Approximate values from a learned model (not first-principles results).

With ML-r2SCAN+rVV10, we obtain for CsLa2AuSeS3 (space group Cmcm) a m_e* of 0.84 m_0.

With ML-r2SCAN+U, we obtain for Li2AlCrO4 (space group P2/m) a m_e* of 3.5 m_0.

Calculations on KGe3AsP2 (space group Pnma) with ML-r2SCAN+rVV10 yield a m_e* of 0.45 m_0.

With ML-r²SCAN, we obtain for Y8MoSi7O28 (space group Cm) a m_e* of 16.1 m_0.